These calculated values have been blurred a little, so none is exact

Compound  Space group  Case  Method  Remark  Result
ordered Hf0.5Zr0.5O2  No. 7  (Ga_Hf + Mg_Hf) complex, alloy in an ordered configuration  approximate HSE06 hybrid DFT  the host may rearrange around Ga_Hf–Mg_Hf(+2); the host may rearrange around Ga_Hf–Mg_Hf(+1)  E(+2/+1) - E_VBM 0.44 eV
HfO2  No. 29  (Si_Hf + Ta_Hf) complex  approximate HSE06 hybrid DFT  some electrons of Si_Hf–Ta_Hf(-4) may be the host's own; some electrons of Si_Hf–Ta_Hf(-6) may be the host's own; Si_Hf–Ta_Hf(-6) may not be converged; the host may rearrange around Si_Hf–Ta_Hf(-6); the host may rearrange around Si_Hf–Ta_Hf(-4)  E(−4/−6) - E_VBM 6.1 eV